Surrogate-model predictions

{"compound": "Ta2C (0001) on top of 6H SiC (0001)B", "method": "estimated r²SCAN+rVV10", "remark": "this method failed a lab check: work of separation", "work of separation (WoS) [J m⁻²]": 5.59}
{"compound": "ZnGeP2 (110) on top of CsBr (110)", "method": "estimated r²SCAN+rVV10", "work of separation (WoS) [J m⁻²]": 0.27}
{"compound": "BaNbO3 (111) on top of ZnGa2O4 (111)", "method": "estimated r²SCAN+rVV10", "remark": "this method failed a lab check: work of separation", "work of separation (WoS) [J m⁻²]": 3.17}
{"compound": "Ti5Si4 (001) on top of CaSe (100)", "method": "estimated r²SCAN+rVV10", "remark": "this method failed a lab check: work of separation", "work of separation (WoS) [J m⁻²]": 0.99}
{"compound": "TaB2 (10-11) on top of InSb (110)", "method": "estimated r²SCAN+rVV10", "remark": "this method failed a lab check: work of separation", "work of separation (WoS) [J m⁻²]": 1.07}
{"compound": "P-31c Ti3O(10-11) on P63/mmc Hf(10-10)", "method": "estimated r²SCAN+rVV10", "work of separation (WoS) [J m⁻²]": 4.02}
{"compound": "SmRh (111) on top of TlAgTe (001)", "method": "estimated r²SCAN+rVV10", "remark": "this method failed a lab check: work of separation", "work of separation (WoS) [J m⁻²]": 2.02}
{"compound": "R-3c Fe2O3(10-11) on Cmc21 Si2N2O(110)", "method": "estimated r²SCAN+rVV10", "work of separation (WoS) [J m⁻²]": 2.42}
{"compound": "I-4 Ti3Ge(101) on I41md NbP(101)", "method": "estimated r²SCAN+rVV10", "work of separation (WoS) [J m⁻²]": 3.87}
{"compound": "RbLuS2 (0001) on top of CaO (100)", "method": "estimated r²SCAN+rVV10", "work of separation (WoS) [J m⁻²]": 0.16}
{"compound": "I4/mmm MoSi2(101) on P21212 Pd7Se4(010)", "method": "estimated r²SCAN+rVV10", "work of separation (WoS) [J m⁻²]": 2.78}
{"compound": "I4/mmm Rb2HgO2(001) on Fm-3m MgO(100)", "method": "estimated r²SCAN+rVV10", "work of separation (WoS) [J m⁻²]": 0.41}
{"compound": "Ir4Si5 (001) on top of PbZrO3 (011)", "method": "estimated r²SCAN+rVV10", "remark": "this method failed a lab check: work of separation", "work of separation (WoS) [J m⁻²]": 2.29}
{"compound": "LaTe (100) on top of LaCd (100)", "method": "estimated r²SCAN+rVV10", "work of separation (WoS) [J m⁻²]": 1.18}
{"compound": "Ca(111) on HfO2(101) (tetragonal zirconia structure)", "method": "estimated r²SCAN+rVV10", "remark": "this method failed a lab check: a work of adhesion's change between two substrates", "interfacial cleavage energy [J m⁻²]": 1.06}
{"compound": "P6/mmm NbAu2(10-10) on P4/nmm BaHBr(001)", "method": "estimated r²SCAN+rVV10", "remark": "this method failed a lab check: work of separation", "work of separation (WoS) [J m⁻²]": 1}